Surrogate-model predictions

When Al atom at an interstitial site carrying total charge +3 in ZnTe (space group F-43m) (zinc-blende) is calculated with estimated r2SCAN, the hopping barrier for long-range diffusion is 1.07 eV. When interstitial Nb in the +4 charge state in GaN (wurtzite) is calculated with ML-predicted HSE06, the activation energy for migration is 1.87 eV. When the -2 state of the Be_Cd–V_Cd complex in CdTe (zinc-blende) is calculated with ML-predicted HSE06, the migration enthalpy is 1.63 eV. We ran ML-r2SCAN on P_O bound to a nearest-neighbour O vacancy in the +1 charge state in TiO2 (anatase) and found that its migration enthalpy is 2.11 eV. We ran surrogate HSE06 on the +1 state of I on N moving with a neighbouring V_N in cubic BN and found that its kinetic barrier to long-range diffusion is 7.67 eV. We ran ML-predicted r2SCAN on Pd on the Rh site paired with a Rh vacancy in fcc Rh and found that its migration barrier is 1.83 eV. When vacancy-mediated arsenic diffusion in SiC (space group F-43m) (3C, on Si's site, paired with a vacancy of Si, charge -2) is calculated with ML-r2SCAN, the rate-limiting migration barrier is 3.3 eV. We ran ML-estimated r2SCAN on the Sr interstitial with charge +2 in La2O3 (space group P-3m1) (hexagonal) and found that its hopping barrier for long-range diffusion is 1.47 eV.